1. LiPrO2 (P21/c), N on O's site: ML-HSE06 (remark: further charges may be stable; 4f levels left out) acceptor ionization energy (0/1-) 1.97 eV
2. monolayer PtS2 on Mg(10-10): ML-r²SCAN+rVV10 with HSE06 band edges (remark: this method failed a lab check) electron barrier height 1.13 eV
3. crystalline ZrC on amorphous ZrO2: ML-r²SCAN (remark: a learned potential made the glass; this method failed a lab check) effective work function 4.39 eV
4. C7H7ClCuBrO2 (P21/c): ML-HSE06 estimated energy gap 2.80 eV
5. ScTeI7 (P-1): ML-r²SCAN and r²SCAN+rVV10 static relative permittivity 11.7
6. Pd2V2O7 (C2/c): ML-r²SCAN0 static relative permittivity 7.6
7. YLaO3 (Pnma), T = 300 K: ML-r²SCAN isotopically pure κph 2.16 W m-1 K-1
8. Li2Co3NbO8 (P4332): ML-r²SCAN r2SCAN electronic dielectric constant 5.79
9. LiNbN2 (I-42d), (101) surface: an ML model of the study of adsorption in HSE06 (starting from r²SCAN's structures) ΔE_H* (HSE06) -1.68 eV
10. Ti (10-10)/PtP2 (100) interface, lattice match 3: ML-r²SCAN+rVV10 with HSE06 band edges (remark: this method failed a lab check) electron barrier height 0.96 eV
11. a-SiLaBOx (Si:La:B = 48:34:18): ML-r²SCAN+rVV10 (remark: a learned potential made the glass) elastic modulus (E) 67 GPa
12. CuMnO3 (P-31m): ML-r²SCAN+rVV10 (remark: without LO-TO splitting) top zone-centre optical mode 663 cm-1